Task: estimate the ML-DFT-HSE06 result for F_O in triclinic GeNa₄O₄ (space group P1̄) (remark: further charges may be stable).
Answer: (0/+) CTL above the VBM 3.69 eV

Q: What does ML-DD-RSH-CAM give for Sb on Se's site in Sc2SnSe5 (space group Cm) (remark: further charges may be stable)?
A: The (0/+) CTL above the VBM is 0.64 eV.

Q: What does ML-r2SCAN with HSE06 band edges give for Hᵢ in orthorhombic O₆RaV₂ (space group Pbcn) (remark: further charges may be stable)?
A: The (0/+) CTL above the VBM is 2.57 eV.

Q: What does ML-DFT-HSE06 give for Hᵢ in monoclinic Al₄Bi₃Pt₇VZr₆ (space group C2/m) (remark: further charges may be stable)?
A: The (0/+) CTL above the VBM is 0.75 eV.

Task: estimate the ML-r2SCAN with HSE06 band edges result for interstitial Li in BeO (space group P42/mnm) (remark: further charges may be stable).
Answer: (0/+) CTL above the VBM 8.12 eV

Q: What does ML-r2SCAN+rVV10 with HSE06 band edges give for Te on I's site in Ba3S4I2 (space group C2/c) (remark: further charges may be stable)?
A: The (0/+) CTL above the VBM is 0.75 eV.

Q: What does ML-DFT-HSE06 give for interstitial O in SiSnO3 (space group Pnma) (remark: further charges may be stable)?
A: The (0/+) CTL above the VBM is 0.54 eV.

Q: What does ML-DFT-HSE06 give for F on O's site in TbTaO4 (space group C2/c) (remark: further charges may be stable; 4f levels left out)?
A: The (0/+) CTL above the VBM is 4.58 eV.